Rough figures, taken from calculations and perturbed at random

approximate DFT-HSE06 run on anatase (TiO2), complex formed by a magnesium dopant on a titanium site and an yttrium dopant on a titanium site finished: Eb ((Mg(Ti)–Y(Ti))⁻ from Mg(Ti)⁰ + Y(Ti)⁻, isolated defects minus complex) = 0.41 eV